{"compound": "CrAgIn6", "space_group": "P4/mmm", "method": "ML-r2SCAN meta-GGA", "heat of formation [eV/atom]": 0.0}
{"compound": "KScGaSnO4", "space_group": "Cm", "system": "Sn on Sc's site", "method": "ML-DD-RSH-CAM", "remark": "further charges may be stable", "(0/1-) acceptor level above the valence band [eV]": 1.9}
{"compound": "CaB2C2", "space_group": "P1", "method": "ML-r2SCAN meta-GGA", "conduction-band effective mass [m0]": 0.5}
{"compound": "KAgPuTe3", "space_group": "Cmcm", "method": "ML-r²SCAN+rVV10", "conduction-band effective mass [m0]": 6}
{"compound": "Fd-3m HfW2(111) on I4/mmm Y2BiO2(103)", "method": "ML-r²SCAN+rVV10", "remark": "this method failed a lab check", "work of separation [J/m²]": 2.7}
{"compound": "KZr2HO2I10·H2O", "space_group": "P21/c", "method": "ML-HSE06 hybrid DFT", "estimated VBM–CBM gap [eV]": 2.6}
{"compound": "Nd3Fe3Bi4", "space_group": "I-43d", "method": "ML-HSE06 hybrid DFT", "remark": "4f levels left out", "estimated VBM–CBM gap [eV]": 0.0}
{"compound": "amorphous Ta0.6Ga0.4O2.1/4H-SiC stack", "method": "ML-r²SCAN with hybrid band edges", "remark": "a learned potential made the glass; this method failed a lab check", "electron tunneling barrier [eV]": 0.5}
{"compound": "Sc2OsPb", "space_group": "P4/mmm", "method": "ML-r2SCAN meta-GGA", "bulk modulus [GPa]": 102}
{"compound": "Ba3Al2HfO8", "space_group": "P-3m1", "system": "antisite Al on the Hf sublattice (Al_Hf)", "method": "ML-r²SCAN with HSE06 band edges", "remark": "further charges may be stable", "(0/1-) acceptor level above the valence band [eV]": 1.4}
{"compound": "Sr2TcSn2O8", "space_group": "P2_13", "method": "ML-r²SCAN+U and HSE06", "static k value": 13}
{"compound": "(001) Ac4SeSO4 surface", "space_group": "I4/mmm", "method": "ML-r²SCAN+rVV10", "E_surf [J/m²]": 0.8}